Rough figures, taken from calculations and perturbed at random

Task: estimate the approximate HSE06 result for a complex of substitutional Sc on the Si sublattice and an extra, interstitial H atom in 4H-SiC [P63mc].
Answer: position of the 0/-2 level above the VBM 2.14 eV

Q: What does approximate HSE06 give for the N_O substitutional defect immediately neighbouring the Mg_Hf substitutional defect in monoclinic HfO2?
A: The binding energy (positive if they attract) (Mg_Hf(-2) + N_O(+2) → Mg_Hf–N_O(0)) is 1.83 eV.

Task: estimate the approximate HSE06 result for one H atom in an interstitial position directly beside Nb occupying one Zr site in monoclinic ZrO2.
Answer: transition level for +2/+1 relative to the VBM 3.25 eV

Q: What does approximate HSE06 give for a vacant silicon site next to a H_i interstitial in α-quartz SiO2 (remark: v_Si–H_i(-1) may not be converged)?
A: The 0/-1 level relative to the VBM is 3.15 eV.

Q: What does approximate HSE06 give for the Li_Ga-H_i pair in alpha-GaN?
A: The binding energy (positive if they attract) (between neutral defects) is 3.7 eV.

Q: What does approximate r2SCAN give for interstitially diffusing Al, q = +1 in MoS2 (bulk 2H)?
A: The rate-limiting migration barrier (within the (0 0 1) plane) is 1.64 eV.

Q: What does approximate HSE06 give for Be at a site normally held by Ga next to S occupying one O site in β-Ga2O3?
A: The binding energy (positive if they attract) (Be_Ga(-1) + S_O(0) → Be_Ga–S_O(-1)) is 0.53 eV.

Q: What does approximate HSE06 give for substitutional Li on the Al sublattice paired with a Sc_Al substitution in wurtzite AlN?
A: The charge-conserving binding energy for Li_Al(-2) + Sc_Al(0) → Li_Al–Sc_Al(-2) is -0.04 eV.

Q: What does approximate HSE06 give for the Ge_Al-H_i complex in alpha-Al2O3?
A: The transition level above valence band (+2/0) is 4.6 eV.